platinum (111) bonded to lithium gallate (100) (β-NaFeO2 structure) by ML-r²SCAN+rVV10 (remark: this method failed a lab check) → work of adhesion (at most twice the metal's surface energy) 1.9 J/m²
C₂₀H₅F₅ (P1̄) by ML-r²SCAN + spin-orbit coupling → valence spin splitting coefficient α 0.000 eV Å
ZrNbSiCl₂O₅ (P1̄), absolute temperature 300 K by ML-r²SCAN+rVV10 → heat capacity weighted anharmonic linewidth percent of frequency 1.9
Mn₃Sr₂ (R3̄m) by ML-r2SCAN → cohesive energy with spin-orbit coupling 2.6 eV/atom
Ce₂₈Al₂₄CoCuAu₇ (P4/mmm) by ML-r2SCAN → unscreened plasma energy of free electrons 1.6 eV
Na₅Hg₂S₄F (I4mm) by ML-r2SCAN → gap slope with pressure 27 meV/GPa
FeNi₉Ge₂ (P4/mmm) by ML-r2SCAN → lowest plasma frequency 2.2 eV
YV4Zn8In3N16 (Cm), at 300 K by ML-r2SCAN → frequency below which heat is carried (90%) 118 cm-1